Estimates, from a fitted model

Columns: ML-estimated highest phonon frequency [cm⁻¹]; ML-estimated Debye temperature [K]; ML-estimated total thermal conductivity [W/(m K)]; ML-estimated heat of formation [eV/atom]; ML-estimated shear modulus [gigapascals]
CeC6 1500, 519, 28, -0.13, 99
K3LaCl6 250, 195, 1.0, -2.4, 8.0
DyTlTe2 140, 156, 0.9, -1.2, 19.7
CsCMnGe 890, 231, 3.8, -0.02, 24.2
RbGe3VO9 1000, 402, 2.2, -2.1, 35.7
Ba2Pd0.8Sr0.2O2Br2 480, 217, 1.7, -2.4, 22.7
TmInCu3Te4Au 210, 187, 0.77, -0.50, 22.4
La0.64Pb0.36ZnS3 390, 269, 0.8, -1.3, 26.4